Surrogate-model predictions

Compound; Symmetry; Case; Theory; Remark; Result
BN; F-43m; single As atom replacing B and interstitial Co side by side; estimated HSE06; shallow levels aren't counted; thermodynamic charge transition level (+3/+1) from the valence band 2.44 eV
InGaAs2; -; +1 state of vacancy-mediated F_As (V_As partner), ordered zinc-blende; surrogate r2SCAN; -; diffusion barrier 2.37 eV
TiSi2; Fddd; Sn_Si-V_Si pair, C54; ML-predicted r2SCAN; -; long-range migration barrier 1.16 eV
rutile GeO2; -; diffusing Mo interstitials [+3]; surrogate r2SCAN; -; migration barrier 1.6 eV